Estimates from a network trained on simulations for possibly hypothetical materials.

Q: What does ML-r²SCAN+rVV10 give for the (10-1) surface of Y6AlSe3S2 [C2/m]?
A: The electron work function is 2.93 eV.

Task: estimate the ML model of a dielectric-dependent hybrid + SOC result for a Sr$_{0.5}$Pb$_{0.5}$Zr$_{0.5}$Hf$_{0.5}$O$_{3}$/Pb$_{0.5}$Sr$_{0.5}$HfO$_{3}$ heterostructure, strained to KTaO$_{3}$ (001) (remark: this method failed a lab check).
Answer: electron barrier from Sr$_{0.5}$Pb$_{0.5}$Zr$_{0.5}$Hf$_{0.5}$O$_{3}$ into Sr$_{0.5}$Pb$_{0.5}$HfO$_{3}$ -0.13 eV

Task: estimate the ML-DFT-HSE06 result for ZnH$_{2}$ (zinc hydride) [P4$_{2}$/mnm].
Answer: estimated band gap 2.58 eV

Task: estimate the ML-DFT-r2SCAN result for melt-quenched amorphous tantalum-titanium-nickel (59 at.% Ta, 23 at.% Ti and 18 at.% Ni) (remark: a learned potential made the glass).
Answer: gravimetric density 12.83 g/cm^3

Task: estimate the ML-RPBE result for the (100) surface plane of Sc-Ir-Pd compound Sc$_{2}$IrPd [Fm-3m].
Answer: DFT-RPBE CH$_{3}$ adsorption energy 0.40 eV

Task: estimate the ML-DFT-r2SCAN result for RbNbO$_{3}$ (rubidium niobium oxide) [P4mm] (remark: without LO-TO splitting).
Answer: highest phonon wavenumber at q = 0 (without LO–TO splitting) 719 cm^-1

Q: What does ML-DFT-r2SCAN give for Pt3Te4 on H-terminated diamond(001)?
A: The γ$_{int}$ is 0.85 J m⁻².

Q: What does ML-r²SCAN+rVV10 give for a cubic CoSi(110)/cuprite Cu$_{2}$O(111) stack (remark: this method failed a lab check)?
A: The interfacial work of separation is 2.26 J m⁻².

Task: estimate the ML-DFT-r2SCAN result for a neutral Si vacancy in ThAu2Si2 [I4/mmm] (Si-rich).
Answer: formation energy 0.52 eV

Q: What does ML-r²SCAN+rVV10 give for Ir$_{3}$Pb$_{2}$Te$_{2}$ (iridium lead telluride) [Pmmn]?
A: The formation energy per atom is -0.06 eV/atom.

Q: What does ML-r²SCAN+D3 give for glassy germanium-selenium-sulfur (15 at.% Ge, 59 at.% Se and 26 at.% S) (remark: a learned potential made the glass)?
A: The ΔE$_{form}$ is -0.04 eV/atom.

Task: estimate the ML-DFT-r2SCAN result for YbNi$_{4}$As$_{2}$ (ytterbium nickel arsenide) [P4$_{2}$/mnm].
Answer: bulk modulus B 153 GPa

Q: What does ML-DFT-r2SCAN give for Sr4Cu3Ag [Pmm2]?
A: The estimated band gap is 0.00 eV.

Q: What does ML-r²SCAN+rVV10 give for Eu$_{2}$HoTaO$_{6}$ (europium holmium tantalum oxide) [P2$_{1}$/c] (300 K)?
A: The isotopically pure lattice thermal conductivity is 4.0 W m-1 K-1.

Task: estimate the ML-r²SCAN+rVV10 result for SnAg$_{2}$Ca$_{6}$K$_{2}$Sb$_{3}$ [P4mm].
Answer: formation energy per atom -0.78 eV/atom

Q: What does ML-DFT-r2SCAN give for the (10-10) surface plane of FeAs (iron arsenide) [P6$_{3}$/mmc]?
A: The electron work function is 4.99 eV.

Task: estimate the ML-DFT-r2SCAN result for MoLaOAs$_{2}$ [P2$_{1}$/c].
Answer: shear modulus 45.0 GPa

Q: What does ML-DFT-r2SCAN give for a Hf$_{2}$NH(01-12) slab [P3m1]?
A: The electron work function is 3.26 eV.

Q: What does ML-DFT-HSE06 give for the (110) surface plane of MgHg$_{2}$ZnTe$_{4}$ (magnesium mercury zinc telluride) [I-42m] (from the bulk band edges)?
A: The IP is 5.66 eV.

Task: estimate the ML-HSE06 + SOC result for a Cd$_{0.75}$Zn$_{0.25}$Se/InP heterostructure, strained to CdS (001) (remark: this method failed a lab check).
Answer: electron barrier from Zn$_{0.25}$Cd$_{0.75}$Se into InP 0.21 eV

Task: estimate the ML-r²SCAN+rVV10 result for F-43m VFeSb(110) on C2/m Al2O3(100), fit 2 (remark: this method failed a lab check).
Answer: interfacial work of separation 0.58 J m⁻²

Q: What does ML-DFT-r2SCAN give for a SrKBSe$_{3}$(001) slab [Pnma] (from the bulk band edges)?
A: The IP is 4.25 eV.

Task: estimate the ML-DFT-r2SCAN result for SrGe$_{2}$O$_{3}$S$_{2}$ [P2$_{1}$/c].
Answer: static k value 9.2

Q: What does ML-DFT-r2SCAN give for the Rh-Pt-Ga compound RhPtGa$_{2}$ [P2$_{1}$]?
A: The bulk modulus B is 182 GPa.

Task: estimate the ML-r²SCAN and r²SCAN+rVV10 result for C$_{4}$H$_{8}$AlNaO$_{4}$ [C2/c].
Answer: static k value 3.65

Q: What does ML-DFT-r2SCAN give for amorphous Ge24As13Te32Se31 (remark: a learned potential made the glass)?
A: The static dielectric constant is 15.1.

Task: estimate the ML-r²SCAN and r²SCAN+rVV10 result for Hg3Te2I2 [I213].
Answer: electronic part of the relative permittivity (ε$_{el}$) 7.31

Task: estimate the ML-DFT-r2SCAN result for Sn$_{3}$Co$_{3}$Ge$_{2}$Te$_{3}$As$_{3}$ [P2$_{1}$3].
Answer: electronic part of the relative permittivity at the r²SCAN level 29.3

Q: What does ML-DFT-r2SCAN give for NiTi$_{2}$V$_{2}$N$_{3}$ (nickel titanium vanadium nitride) [P6$_{3}$mc] (remark: without LO-TO splitting)?
A: The highest phonon wavenumber at q = 0 (without LO–TO splitting) is 645 cm^-1.

Task: estimate the ML-r²SCAN+rVV10 result for monolayer PdSe2 on Al(111).
Answer: work of adhesion W$_{adh}$ for rigid separation 2.28 J m⁻²

Q: What does ML-r²SCAN+rVV10 give for glassy Bi-Ge-Zr-O (cation ratio Bi:Ge:Zr = 62:25:13) (remark: a learned potential made the glass)?
A: The per-atom formation energy is -1.78 eV/atom.

Task: estimate the ML-DFT-r2SCAN result for FeNi$_{3}$B$_{2}$W$_{3}$ [Cmmm].
Answer: ħω_p 2.85 eV